Machine-learning estimates, not calculations

- F-43m AlP(110) on I-42d CuAlS2(101): ML-predicted r2SCAN+rVV10 interfacial work of separation 0.7 J/m²
- Sc5Si3(0001) [P63/mcm]/Na2O(111) [Fm-3m] junction: ML-predicted r2SCAN+rVV10 (remark: this method failed a lab check: work of separation) interfacial work of separation 1.6 J/m²